Learned estimates of DFT results (not calculations)

formula  space group  method  effective mass of holes [m₀]
NaCa2NpO6  R3  ML-r2SCAN  8.0
Sr2Ta2O7  Cmcm  ML-r2SCAN  2.83
anticotunnite Li2S  -  ML-r2SCAN+rVV10  1.00
Cs2Sb6TeAs6P6  P1  ML-r2SCAN+rVV10  1.21